Estimates from a network trained on simulations for possibly hypothetical materials

The B_Hf + Hf_B antisite pair in HfTlB in R-3m (charge: 0) was studied in ML-r2SCAN, where its energy cost of swapping two nearby atoms equals 7.01 eV. Within ML-r2SCAN, HoRuSn in Pnma is found to have an ωp of 3.05 eV. Within ML-r²SCAN+rVV10 with HSE06 band edges, a tellurium-on-barium antisite (Te_Ba) in Ba₃Ge₂Si₂Te in P2₁ (in the growth regime where the defect forms most readily) (remark: further charges may be stable) is found to have a formation energy with the Fermi level at midgap of 2.23 eV. Al4SnO8 in C2/m was studied in ML-r2SCAN, where its ΔEf equals -2.95 eV/atom.